ML-r2SCAN+rVV10 predicts that Cs2KSbSe4 (I-42m) has an energy separation ΔE to the next valence band of 0.003 eV.

ML-r2SCAN+rVV10 gives monoclinic Na2Cd3I8 (C2/m) an energy separation ΔE to the next valence band of 0.006 eV.